Predictions of a model fitted to DFT for real and hypothetical materials (not calculations):

Crystal; Space group; Method; Energy of formation [eV per atom]
cubic titanium nitride Ti₄N₃; I4₁32, No. 214; ML-r2SCAN+rVV10; -1.8
monoclinic calcium rhodium titanium oxide Ca₂RhTiO₆; P2₁/c, No. 14; ML-r²SCAN; -2.7
monoclinic lithium tin sulfide Li₂Sn₂S₃; C2/m, No. 12; ML-r2SCAN+rVV10; -0.9
monoclinic Al₄B₂Fe₂O₁₁; Pm, No. 6; ML-r2SCAN+U; -2.8
Zr4H12AgCsN2O8Se4; C2/c; ML-r2SCAN+rVV10; -1.6
trigonal yttrium carbide Y₄C; P3̄m1, No. 164; ML-r²SCAN; -0.2
tetragonal As₄SiSr₂; I4̄2d, No. 122; ML-r2SCAN+rVV10; -0.8
Cs3SbF6; P21; ML-r²SCAN; -2.8
cubic praseodymium oxide Pr₂O₃; Ia3̄, No. 206; ML-r²SCAN; -3.6
rhombohedral rubidium silver oxide Rb₁₁Ag₃O₅; R3̄m, No. 166; ML-r2SCAN+rVV10; -0.8
Ba2CoIr; R3m; ML-r2SCAN+rVV10; -0.1
Ca3B4O; R3m; ML-r²SCAN; -1.0